ML-r2SCAN meta-GGA predicts that Lu2MnCo5B2 (space group P4/mbm) has a cohesive energy of 5.15 eV/atom.
ML-r2SCAN meta-GGA predicts that a neutral vacant Tl site in La$_3$TlNiW$_2$O$_{13}$ (space group P$\bar{1}$, no. 2) has a change of the net moment by a vacancy of 0.987 μB.
ML-r2SCAN meta-GGA predicts that SrCaAuSi3 (space group Fmmm) has a density of 5.01 g/cm³.
ML-r2SCAN+U gives CoMn2CuO6 (space group P21) a largest atomic moment of 2.92 μB.
ML-r2SCAN meta-GGA gives VMo$_2$ (space group P$\bar{3}$m1, no. 164) a states at Fermi level of 0.523 per eV per atom.
ML-HSE06 hybrid DFT predicts that MgCr$_2$O$_7$ (magnesium bichromate) (space group P2$_1$, no. 4) has a birefringence of 0.103.
ML-r2SCAN+rVV10 gives Ca2InAlS5 (space group Cmc21) (at 300 K) a four phonon percent of heat carrying phonons scattering of 14.3.
ML-r2SCAN+U gives RbAg$_4$Mn$_6$O$_{15}$ (space group Im$\bar{3}$m, no. 229) a reflectance (550 nm) of 24.9 %.
ML-r2SCAN meta-GGA predicts that BaCu(AsO$_4$)F (space group Cc, no. 9) has a largest harvesting figure of 1.66 GPa.
ML-r2SCAN meta-GGA gives W$_2$FeCo (space group P4/mmm, no. 123) a colour CIELAB (L*) of 81.3.
ML-r2SCAN meta-GGA gives CaAl$_2$SiN$_4$ (space group P2$_1$, no. 4) a Young's modulus of 257 GPa.
ML-r2SCAN+rVV10 predicts that Na$_6$B$_2$NHS$_5$ (space group P1, no. 1) has a net moment of 0.000 μB/atom.
ML-r2SCAN meta-GGA predicts that Ba$_2$HfNiSe$_6$ (space group R$\bar{3}$m, no. 166) has a highest plasma frequency of 1.32 eV.
ML-r2SCAN+SOC gives SmBi$_3$IrNO$_9$ (space group P$\bar{3}$m1, no. 164) a valence spin splitting of 0.00 meV.
ML-r2SCAN+rVV10 and r2SCAN gives CaAs$_2$Te$_4$ (space group R$\bar{3}$m, no. 166) a hole polaron binding of 14.9 meV.
ML-r2SCAN+rVV10 shifted to the HSE06 gap predicts that C$_{12}$H$_{16}$N$_2$O (space group P$\bar{1}$, no. 2) has an onset of direct absorption at 1 per μm of 4.08 eV.
ML-r2SCAN meta-GGA predicts that Mg$_7$In$_5$Cu$_2$ (space group Cm, no. 8) has a reflectance (650 nm) of 80.5 %.
ML-r2SCAN meta-GGA gives Zr$_2$O(AsO$_4$)$_2$ (space group Cmce, no. 64) a volume of 14.1 Å³/atom.
ML-r2SCAN meta-GGA predicts that MgTi$_2$NiFe$_2$Al$_2$ (space group P$\bar{4}$m2, no. 115) has a Poisson ratio of 0.230.
ML-HSE06 hybrid DFT predicts that MoMgCe₂P₃N₉ (space group #2) has an electronic polarisability of 29.5 Å³ per formula unit.
ML-r2SCAN meta-GGA predicts that CaMg$_3$Ni (space group Cmmm, no. 65) has an interband ε2 (1.25 eV) of 21.7.
ML-HSE06, on the structure from r2SCAN+rVV10, of the electrons alone, at long wavelengths predicts that Ca$_4$MnTe$_5$ (space group I$\bar{4}$, no. 82) has a refractive index of 2.08.
ML-r2SCAN meta-GGA gives ZrRuRhSn (space group F-43m) a resistivity times mean free path of 20.9 ×10⁻¹⁶ Ω m².
ML-r2SCAN+U gives ZnVP$_2$O$_7$ (space group Pmc2$_1$, no. 26) a distance to the next conduction band of its spin of 0.86 eV.